Ti8MnB18 (P6/mmm) was studied in ML-DFT-r2SCAN, where its shear modulus equals 249 GPa.
Within ML-r2SCAN+rVV10, YNi₂(110) [Fd3̄m] on top of Bi₂Al₄O₉(100) [Pbam], lattice match 2 (remark: this method failed a lab check) is found to have a work of separation of 3.48 J/m².